Estimated by a model fitted to DFT

Compound & Symmetry & System & Method & Remark & Transition level ε(3+/2+) measured from the VBM [eV] \\
\hline
β-silicon nitride & No. 176 & Si-site Re neighboring Be in an interstitial position & surrogate HSE06 & shallow levels aren't counted & 1.24 \\